Estimates, from a fitted model

Columns: ML-estimated atomic volume [Å³ per atom]; ML-estimated thermal conductivity [W/(m K)]; ML-estimated Debye characteristic temperature [K]; ML-estimated enthalpy of formation [eV/atom]; ML-estimated bulk modulus [GPa]
BaErCdCoO5 is 13.53 1.71 340 -2.44 117
ErAgSb4O12 is 12.63 3.56 430 -1.84 155
AuSiTm [P-6m2, hexagonal] is 19.15 4.62 300 -0.82 113
BSeS3Br is 24.2 1.94 180 -0.28 12.5
Hg2C2S3Br4 is 26.4 0.66 120 -0.13 12.0
Sm2In4Re4Se2O23 is 16.03 1.85 260 -1.95 56
H4C9IO2F8 is 12.48 1.32 190 -0.81 9.7
CdSi0.75Sb0.25 is 23.2 4.70 220 0.03 57
BaFSr0.08Pb0.92SbSe3 is 27.5 0.53 170 -1.44 28.5
BaH6C4S4O2 is 14.47 1.34 220 -0.50 12.7
NaHoSnO4 is 12.94 3.10 430 -2.71 122
C4Cl2KNO2 is 17.77 1.59 190 -0.59 10.8
CuSnAu [F-43m, cubic] is 17.77 43.4 210 -0.11 105
Sr5Tb2In2RuClO13 is 14.93 1.92 370 -2.76 118
La3BWS9 [P63, hexagonal] is 22.3 1.04 250 -1.60 48.5
YRhIn is 21.0 15.6 240 -0.74 99
Na1.7Ag0.3Cu2TeO6 is 12.26 2.57 380 -1.27 75
Li2ZnCuC6O6 is 12.44 2.73 390 -0.97 49.3
Ti3Pb is 18.38 5.9 250 -0.23 105
INaO13Tm6 is 13.26 1.69 400 -3.23 144
Nd2S is 26.9 9.6 240 -1.51 62
Li5Eu2Si4S13F is 20.2 1.57 310 -1.52 43.6
Sr3AsP2 is 28.9 1.72 280 -1.18 47.3
palladium trichloride is 23.2 2.96 180 -0.55 20.5
RhCBr2O is 23.6 2.17 140 -0.55 12.2
Eu5Li4 [P21/c, monoclinic] is 34.7 3.69 150 -0.07 13.9
Lu2H4Se3O12 is 12.54 1.77 300 -1.69 47.5
SrMgAs2O7 is 13.19 2.29 420 -2.29 78
PrSBr is 27.7 1.00 220 -2.37 45.2
Sm0.3Nd0.7ScO3 is 12.98 2.34 510 -3.88 172
CeB4W is 10.98 13.3 560 -0.60 227
Er0.8Tb0.2Fe9Si4 is 12.70 7.6 490 -0.36 170